ML-DFT-r2SCAN predicts that amorphous Si63B26Al11 oxide (remark: a learned potential made the glass) has a low-frequency dielectric constant of 3.90.
ML-DFT-r2SCAN predicts that a-Te58S22Ge11In9 (remark: a learned potential made the glass) has a low-frequency dielectric constant of 25.1.